Pt (111)/α-MoB-structured MoB (112) stack / ML-r2SCAN+rVV10 (remark: this method failed a lab check) / work of separation 4.41 J/m²